Machine-learning estimates for possibly hypothetical materials (not calculations):

[ML-r2SCAN+rVV10] orthorhombic NaSrCl3 in Pnma: cohesive energy (E_coh) = 3.95 eV per atom
[ML-r2SCAN+rVV10] tetragonal SbBr4F in I-4: electron density-of-states effective mass = 0.59 m₀
[ML-r2SCAN] AlSnAsO6 in P-31c: specific heat at constant volume at 298 K = 0.477 J/(g K)
[ML-r2SCAN] hexagonal MnZrN2 in P6/mmm: Young modulus = 246 GPa